{"compound": "Ga2(AsO4)Cl", "space_group": "P21/m", "method": "ML-DFT (r2SCAN)", "maximum phonon frequency [cm^-1]": 886}
{"compound": "tetragonal MnSi2Ag3Te6Se12", "space_group": "I-42m", "method": "ML-DFT (r2SCAN)", "maximum phonon frequency [cm^-1]": 424}
{"compound": "orthorhombic LaAuOS", "space_group": "Cmme", "method": "ML-DFT (r2SCAN)", "maximum phonon frequency [cm^-1]": 525}
{"compound": "monoclinic NaTaSiO5", "space_group": "C2/c", "method": "ML-r²SCAN+rVV10", "maximum phonon frequency [cm^-1]": 1117}
{"compound": "monoclinic Ca2SiTe2S2", "space_group": "P21/m", "method": "ML-r²SCAN+rVV10", "maximum phonon frequency [cm^-1]": 529}
{"compound": "hexagonal Ca2CoNbO6 (calcium cobalt niobium oxide)", "space_group": "P-6c2", "method": "ML-r²SCAN+U", "maximum phonon frequency [cm^-1]": 839}
{"compound": "orthorhombic Mg6Sc2Pa9As3N18", "space_group": "Cmcm", "method": "ML-r²SCAN+rVV10", "maximum phonon frequency [cm^-1]": 733}
{"compound": "monoclinic manganese tetraphosphide", "space_group": "C2/c", "method": "ML-DFT (r2SCAN)", "maximum phonon frequency [cm^-1]": 547}
{"compound": "trigonal Sr2Mg3In3Ag3B3", "space_group": "P-3c1", "method": "ML-DFT (r2SCAN)", "maximum phonon frequency [cm^-1]": 762}
{"compound": "Sr2Mg3Zn3O8", "space_group": "Cm", "method": "ML-DFT (r2SCAN)", "maximum phonon frequency [cm^-1]": 681}
{"compound": "cubic intermetallic CoMn3", "space_group": "Im-3", "method": "ML-DFT (r2SCAN)", "maximum phonon frequency [cm^-1]": 291}
{"compound": "hexagonal Rb6CoS4 (rubidium cobalt sulfide)", "space_group": "P63mc", "method": "ML-r²SCAN+rVV10", "maximum phonon frequency [cm^-1]": 274}
{"compound": "rhombohedral BiCa2ScO6 (bismuth calcium scandium oxide)", "space_group": "R3", "method": "ML-DFT (r2SCAN)", "maximum phonon frequency [cm^-1]": 667}
{"compound": "monoclinic TlGeH7", "space_group": "P21", "method": "ML-DFT (r2SCAN)", "maximum phonon frequency [cm^-1]": 2495}
{"compound": "PrPt2Si2", "space_group": "I4/mmm", "method": "ML-DFT (r2SCAN)", "maximum phonon frequency [cm^-1]": 406}
{"compound": "Ca2ZrGeO6", "space_group": "P21/c", "method": "ML-DFT (r2SCAN)", "maximum phonon frequency [cm^-1]": 783}
{"compound": "tetragonal HgAl2O4 (mercury aluminum oxide)", "space_group": "I-4", "method": "ML-DFT (r2SCAN)", "maximum phonon frequency [cm^-1]": 893}
{"compound": "trigonal K2OsCdH6 (potassium osmium cadmium hydride)", "space_group": "P-3m1", "method": "ML-DFT (r2SCAN)", "maximum phonon frequency [cm^-1]": 1986}
{"compound": "GeSb4O7", "space_group": "P-3m1", "method": "ML-r²SCAN+rVV10", "maximum phonon frequency [cm^-1]": 745}
{"compound": "monoclinic yttrium tantalate", "space_group": "C2/c", "method": "ML-DFT (r2SCAN)", "maximum phonon frequency [cm^-1]": 833}
{"compound": "orthorhombic Na5P3Se3", "space_group": "Pmm2", "method": "ML-DFT (r2SCAN)", "maximum phonon frequency [cm^-1]": 473}
{"compound": "Sr2GeS4", "space_group": "Ama2", "method": "ML-r²SCAN+rVV10", "maximum phonon frequency [cm^-1]": 414}
{"compound": "TlRh4", "space_group": "I4/m", "method": "ML-DFT (r2SCAN)", "maximum phonon frequency [cm^-1]": 216}
{"compound": "monoclinic MnGaI4 (manganese gallium iodide)", "space_group": "P21/c", "method": "ML-r²SCAN+rVV10", "maximum phonon frequency [cm^-1]": 207}
{"compound": "monoclinic BiLa2VO6 (bismuth lanthanum vanadium oxide)", "space_group": "P21/c", "method": "ML-r²SCAN+U", "maximum phonon frequency [cm^-1]": 624}
{"compound": "CaAu2F8", "space_group": "C2/m", "method": "ML-r²SCAN+rVV10", "maximum phonon frequency [cm^-1]": 662}
{"compound": "monoclinic Ta2Bi3Sb3Te6Se2", "space_group": "P21/m", "method": "ML-r²SCAN+rVV10", "maximum phonon frequency [cm^-1]": 222}
{"compound": "orthorhombic intermetallic Ga4Co5Rh15", "space_group": "Amm2", "method": "ML-DFT (r2SCAN)", "maximum phonon frequency [cm^-1]": 277}
{"compound": "hexagonal Hf5Se4 (hafnium selenide)", "space_group": "P63/mmc", "method": "ML-DFT (r2SCAN)", "maximum phonon frequency [cm^-1]": 229}
{"compound": "orthorhombic ordered Ga0.2Al0.8P", "space_group": "Imm2", "method": "ML-DFT (r2SCAN)", "maximum phonon frequency [cm^-1]": 494}
{"compound": "monoclinic BaSr3Ag4Sb4 (barium strontium silver antimonide)", "space_group": "P21/c", "method": "ML-DFT (r2SCAN)", "maximum phonon frequency [cm^-1]": 165}
{"compound": "rhombohedral Cd3BeS8 (cadmium beryllium sulfide)", "space_group": "R3", "method": "ML-r²SCAN+rVV10", "maximum phonon frequency [cm^-1]": 604}